Surrogate-model predictions

compound & case & theory & remark & +1/0 transition level relative to the CBM (downward) [eV] \\
\hline
α-Al2O3 & nearest-neighbor pair of Zr replacing an Al atom and substitutional Y on the Al sublattice & surrogate HSE06 & shallow levels aren't counted & 2.15 \\